Surrogate-model predictions

I4/mcm Ta5Si3(110)/P41212 SiO2(100) junction by surrogate r2SCAN+rVV10 (remark: this method failed a lab check: work of separation) => separation work 2.7 J/m^2
Pm-3n Nb3Sn(110) on Fd-3m ZrW2(110) by surrogate r2SCAN+rVV10 => separation work 6.7 J/m^2